triclinic Sr$_3$Pr$_3$BeRh$_3$S$_{13}$ in P-1 / ML-r2SCAN meta-GGA / ΔE(VB1–VB2): 0.032 eV
monoclinic Cs$_{21}$Na$_3$MnPt$_7$O$_{32}$ in Cm / ML-r2SCAN meta-GGA / ΔE(VB1–VB2): 0.039 eV
orthorhombic Al$_2$TiO$_5$ in Pnna / ML-r2SCAN meta-GGA / ΔE(VB1–VB2): 0.006 eV
orthorhombic HgCdAsI in Pna2$_1$ / ML-r2SCAN+rVV10 / ΔE(VB1–VB2): 0.003 eV
K2CdBr2Cl2 in I4/mmm / ML-r2SCAN+rVV10 / ΔE(VB1–VB2): 0.009 eV
CsScCl2F2 in Pnnm / ML-r2SCAN+rVV10 / ΔE(VB1–VB2): 0.010 eV
Fr2NaScF6 in Fm-3m / ML-r2SCAN meta-GGA / ΔE(VB1–VB2): 0.000 eV
monoclinic Cs$_2$Hg$_2$PdCl$_8$ in C2/m / ML-r2SCAN+rVV10 / ΔE(VB1–VB2): 0.066 eV
SrBi2S2O2 in Cmcm / ML-r2SCAN+rVV10 / ΔE(VB1–VB2): 0.266 eV
Cs3WReO8 in R3m / ML-r2SCAN meta-GGA / ΔE(VB1–VB2): 0.001 eV
rhombohedral Ag$_2$TiTeO$_6$ in R3 / ML-r2SCAN meta-GGA / ΔE(VB1–VB2): 0.008 eV
monoclinic Ca$_2$HgSe$_3$ in Cc / ML-r2SCAN+rVV10 / ΔE(VB1–VB2): 0.010 eV